Predictions of a model fitted to DFT for materials that may not exist.

Formula  Symmetry  Case  Theory  Remark  Result
Pt  -  dilute Cu impurity  ML-r²SCAN  -  heat of solution from its element -0.45 eV
amorphous La45Si29Hf26 oxynitride with 31% N  -  -  ML-r2SCAN+rVV10  a learned potential made the glass  formation energy -2.91 eV/atom
Nb₅VCr₄Rh₂C₅  R3m  -  ML-r²SCAN  -  formation energy -0.37 eV per atom
ScAuSn  F-43m  Cr on Sc's site  ML-r2SCAN with HSE06 band edges  further charges may be stable  transition level above valence band (0/-1) 0.09 eV
RbYS₂  R-3m  -  ML-r2SCAN and r2SCAN+rVV10  -  electronic permittivity 4.44
Fe₂Ga₅Al  I4/mmm  -  ML-r²SCAN  -  bulk modulus 102 GPa
P63/mmc ZrNi3(0001) on I4/mmm Li2CN2(101)  -  -  ML-r2SCAN+rVV10  this method failed a lab check  work of separation 0.91 J/m²
(101)-oriented Mn₂Rh surface  I4/mmm  -  ML-r²SCAN  -  work function 3.85 eV
(10-12)-oriented YIr₂Si surface  P6₃/mmc  -  ML-r2SCAN+rVV10  -  work function 4.03 eV
amorphous tantalum phosphorus oxynitride (P/(Ta+P) = 0.13, N/(N+O) = 0.27)  -  -  ML-r2SCAN with HSE06's shift  a learned potential made the glass; this method failed a lab check  estimated Tauc gap 3.59 eV
CaHf₂Be₃  R-3m  Be_Hf + Hf_Be antisite pair, charge: 0  ML-r²SCAN  -  energy to exchange two nearby atoms 1.85 eV
CaSc5In3  P63/mcm  -  ML-r²SCAN  -  plasma frequency 1.98 eV
SrSc₅In₃  P6₃/mcm  -  ML-r2SCAN, quasi-harmonic to first order  -  mean linear thermal expansion at 300 K by r2SCAN 12.6 10⁻⁶/K
Ag₂SiTeSe₂  Cmc2₁  beryllium atom occupying a silicon lattice site (Be_Si)  ML-HSE06  further charges may be stable  transition level above valence band (0/-1) 0.31 eV
SnRu₂Se₄  P2₁/c  at a temperature of 300 K  ML-r2SCAN+rVV10  -  isotopically pure lattice thermal conductivity 5.7 W/(m K)
amorphous Nb₀.₆₆Zr₀.₃₄ alloy (ρ = 2.414 g/cm³)  -  -  ML-r2SCAN+rVV10  a learned potential made the glass  formation energy 0.27 eV/atom
(102)-oriented Ag₂CaSnTe₄ surface  I-42m  from the bulk band edges  ML-HSE06  -  ionization energy 5.72 eV
NbMg9Cu2  P4/mmm  Cu and Nb on each other's sites, charge: 0  ML-r²SCAN  -  energy to exchange two nearby atoms 0.05 eV
(100)-oriented CaAl₂O₄ surface  Pnma  -  an ML model of the study of adsorption in HSE06 (starting from r2SCAN's structures)  -  adsorption energy of F by HSE06 -0.02 eV
Al₃Ga₃Fe₃Co₄  Pmmm  -  ML-r²SCAN  -  phonon-limited resistivity at 300 K 19.6 μΩ cm
a-Te₀.₅As₀.₃₄S₀.₀₉Ga₀.₀₇  -  -  an ML model of a learned potential  -  density 5.12 g/cm³
Bi2MoO6  I41/acd  neutral Bi vacancy, Bi-rich  ML-r²SCAN  -  formation energy 5.99 eV
Rb3AgGe4  Pmmn  (001) surface, from the bulk band edges  ML-HSE06  -  ionization energy 2.48 eV
Fm-3m Au(111) on Pm-3m CsPbBr3(110), fit 3  -  -  ML-r2SCAN+rVV10 with HSE06 band edges  this method failed a lab check  electron barrier 0.64 eV
Ti₂MnAlPd₄Ru  Cmc2₁  -  ML-r²SCAN  -  phonon-limited resistivity at 300 K 53 μΩ cm
CrNb₄S₈  P6₃/mmc  Cr_Nb + Nb_Cr antisite pair, charge: 0  ML-r²SCAN  -  energy to exchange two nearby atoms 1.92 eV
In₀.₂₅Ga₀.₇₅As₀.₁₂₅Sb₀.₈₇₅/In₀.₆₈₇₅Al₀.₃₁₂₅As₀.₈₇₅Sb₀.₁₂₅ heterojunction, pseudomorphic on AlAs₀.₄₃₇₅Sb₀.₅₆₂₅(001)  -  -  ML-HSE06 + spin-orbit coupling  this method failed a lab check  hole barrier from the first layer into the second 0.74 eV
Mn₃ZnSn₂O₉  C2/m  -  ML-r2SCAN+U  -  bulk modulus 157 GPa
amorphous Ti60Nb40 oxide  -  -  ML-r2SCAN+rVV10  a learned potential made the glass  formation energy -3.10 eV/atom
α-In₂Se₃ monolayer (tetrahedral In down)/Mo(110)  -  -  ML-r2SCAN+rVV10  -  unrelaxed work of separation 5.17 J/m²
(110)-oriented Sn₂Pt₃Rh₃ surface  P4bm  -  ML-r²SCAN  -  adsorption energy of O by r2SCAN 0.70 eV
Np2Ta3MoC3O20  P-1  Mo on Np's site  ML-HSE06  further charges may be stable  transition level above valence band (+1/0) 1.26 eV